Estimates for ideal, clean interfaces

| Crystal | Theory | Remark | Result |
|---|---|---|---|
| tetragonal barium tungstate (001) on B3 beryllium telluride (100) | estimated r2SCAN+rVV10 | - | work of separation per unit area 1.21 J/m² |
| orthorhombic SrSi6N8(100) on M-LiTa3O8(010) | estimated r2SCAN+rVV10 | - | work of separation per unit area 2.5 J/m² |
| rhombohedral perovskite LaCuO3(11-20) on cubic cadmium fluoride (110) | estimated r2SCAN+rVV10 | this method failed a lab check: work of separation | work of separation per unit area 1.17 J/m² |
| F-43m TiPtSn(110) on Pnma SnS(100) | estimated r2SCAN+rVV10 | - | work of separation per unit area 1.37 J/m² |
| lead(111)/osmium dioxide (110) interface | estimated r2SCAN+rVV10 | this method has passed no lab check, and failed one on pairs that react | interface separation energy 1.36 J/m² |
| R-3m RbSmS2(10-14) on Fm-3m SnF3(100) | estimated r2SCAN+rVV10 | - | work of separation per unit area 0.66 J/m² |
| Pb(001) on Ta3N5(011) (pseudobrookite structure) | estimated r2SCAN+rVV10 | this method failed its lab check | interface separation energy 0.71 J/m² |
| orthorhombic hafnium pentatelluride (010) on orthorhombic ZrPtGe(001) | estimated r2SCAN+rVV10 | - | work of separation per unit area 1.03 J/m² |
| L12 trinickel silicide (111) on D0a Cu3Al(001) | estimated r2SCAN+rVV10 | - | work of separation per unit area 3.86 J/m² |
| α-Tl(10-11) on face-centered cubic palladium(100) | estimated r2SCAN+rVV10 | - | work of separation per unit area 2.78 J/m² |
| rhombohedral PdCoO2(0001) on rhombohedral zinc hexafluorostannate (01-12) | estimated r2SCAN+rVV10 | this method failed a lab check: work of separation | work of separation per unit area 1 J/m² |
| cubic YbHg(110) on cubic PdCu3(111) | estimated r2SCAN+rVV10 | - | work of separation per unit area 2.71 J/m² |
| cubic hafnium oxide (111) on tetragonal CsAgO(110) | estimated r2SCAN+rVV10 | - | work of separation per unit area 0.43 J/m² |
| tungsten(110)/sodium oxide (111) interface | estimated r2SCAN+rVV10 | this method failed a lab check: a work of adhesion's change between two substrates | interface separation energy 0.53 J/m² |
| tetragonal dimolybdenum boride (001) on hexagonal Zr3Al3C5(0001) | estimated r2SCAN+rVV10 | - | work of separation per unit area 3.43 J/m² |
| orthorhombic platinum digermanide (110) on oP10-CrB4(100) | estimated r2SCAN+rVV10 | - | work of separation per unit area 3.3 J/m² |